Estimates for ideal, clean interfaces

surrogate r²SCAN+rVV10 gives AgInS2 (101) [I-42d] with a TmTl (110) [Pm-3m] overlayer (remark: this method failed a lab check: work of separation) a work per unit area to separate the interface into two free surfaces of 1.8 J/m^2. surrogate r²SCAN+rVV10 predicts that Y6WO12 (10-11) [R-3] with a TaB2 (10-11) [P6/mmm] overlayer (remark: this method failed a lab check: work of separation) has a work per unit area to separate the interface into two free surfaces of 1.4 J/m^2. surrogate r²SCAN+rVV10 predicts that Ni3P (100) [I-4] with a Zr5Al3C (10-11) [P6_3/mcm] overlayer has a work per unit area to separate the interface into two free surfaces of 4 J/m^2. surrogate r²SCAN+rVV10 gives GaP (110) [F-43m] with a Ta (100) [Im-3m] overlayer (remark: this method failed a lab check: work of separation) a work per unit area to separate the interface into two free surfaces of 3.3 J/m^2. surrogate r²SCAN+rVV10 predicts that Zr(0001) on Mo-ended MoB2(0001) (rhombohedral MoB2 structure) (remark: this method has passed no lab check, and failed one on pairs that react) has a reversible work per unit area to separate the interface into two free surfaces of 4.1 J/m^2. surrogate r²SCAN+rVV10 gives LiO (10-10) [P6_3/mmc] with a ZrNi3 (0001) [P6_3/mmc] overlayer (remark: this method failed a lab check: work of separation) a work per unit area to separate the interface into two free surfaces of 1.1 J/m^2. surrogate r²SCAN+rVV10 predicts that BeO (11-20) [P6_3mc] with a TiAl (001) [P4/mmm] overlayer (remark: this method failed a lab check: work of separation) has a work per unit area to separate the interface into two free surfaces of 1.4 J/m^2. surrogate r²SCAN+rVV10 predicts that SnWO4 (010) [Pnna] with an InGaN2 (010) [Pmc2_1] [wurtzite (10-10)] overlayer has a work per unit area to separate the interface into two free surfaces of 1 J/m^2. surrogate r²SCAN+rVV10 gives HfSi2 (010) [Cmcm] with a Cu6Sn5 (001) [C2/c] overlayer a work per unit area to separate the interface into two free surfaces of 2.6 J/m^2. surrogate r²SCAN+rVV10 gives P63/mmc Pt2Si3(0001) on I-42d CdGeAs2(110) (remark: this method failed a lab check: work of separation) a work per unit area to separate the interface into two free surfaces of 1.4 J/m^2. surrogate r²SCAN+rVV10 predicts that CoAl (110) [Pm-3m] with a VTc (100) [Pm-3m] overlayer has a work per unit area to separate the interface into two free surfaces of 4.2 J/m^2. surrogate r²SCAN+rVV10 predicts that BaTiO3 (210) [P4mm] with a PbSe (110) [Fm-3m] overlayer has a work per unit area to separate the interface into two free surfaces of 0.9 J/m^2. surrogate r²SCAN+rVV10 predicts that Sb2S3 (100) [Pnma] with a Pt5Se4 (001) [P2_1/c] overlayer (remark: this method failed a lab check: work of separation) has a work per unit area to separate the interface into two free surfaces of 0.4 J/m^2. surrogate r²SCAN+rVV10 gives NiTiO3 (10-11) [R-3] with an YZn (100) [Pm-3m] overlayer (remark: this method failed a lab check: work of separation) a work per unit area to separate the interface into two free surfaces of 2.4 J/m^2. surrogate r²SCAN+rVV10 predicts that TaSi2 (0001) [P6_422] with a Li (111) [Im-3m] overlayer has a work per unit area to separate the interface into two free surfaces of 2.2 J/m^2. surrogate r²SCAN+rVV10 predicts that NaCl (110) [Fm-3m] with a Pd3Te2 (010) [Cmcm] overlayer (remark: this method failed a lab check: work of separation) has a work per unit area to separate the interface into two free surfaces of 0.5 J/m^2. surrogate r²SCAN+rVV10 predicts that MgB2 (0001) [P6/mmm] with a Pt6Si5 (001) [P2_1/m] overlayer has a work per unit area to separate the interface into two free surfaces of 3.7 J/m^2. surrogate r²SCAN+rVV10 predicts that P-6m2 LiPd(10-10) on Cmcm KCuO2(110) (remark: this method failed a lab check: work of separation) has a work per unit area to separate the interface into two free surfaces of 1.3 J/m^2. surrogate r²SCAN+rVV10 predicts that CuCrO2 (11-20) [R-3m] with a NdZn (111) [Pm-3m] overlayer (remark: this method failed a lab check: work of separation) has a work per unit area to separate the interface into two free surfaces of 2.2 J/m^2. surrogate r²SCAN+rVV10 gives CaZnF4 (001) [I4_1/a] with a ScGe2 (010) [Cmcm] overlayer (remark: this method failed a lab check: work of separation) a work per unit area to separate the interface into two free surfaces of 1.4 J/m^2. surrogate r²SCAN+rVV10 gives Ta2Ni (211) [I4/mcm] with an YSb (100) [Fm-3m] overlayer a work per unit area to separate the interface into two free surfaces of 2.6 J/m^2. surrogate r²SCAN+rVV10 gives CaAg (001) [Cmcm] with a LaRu2 (100) [Fd-3m] overlayer a work per unit area to separate the interface into two free surfaces of 2.2 J/m^2. surrogate r²SCAN+rVV10 predicts that Rh (111) [Fm-3m] with an ErMg (111) [Pm-3m] overlayer has a work per unit area to separate the interface into two free surfaces of 4.2 J/m^2. surrogate r²SCAN+rVV10 gives Ge (111) [Fd-3m] with a Co2B (101) [I4/mcm] overlayer (remark: this method failed a lab check: work of separation) a work per unit area to separate the interface into two free surfaces of 2.7 J/m^2.